According to ML-r²SCAN, CuNi4N7 (Pmn21) has a modulus of rigidity (G) of 45.5 GPa.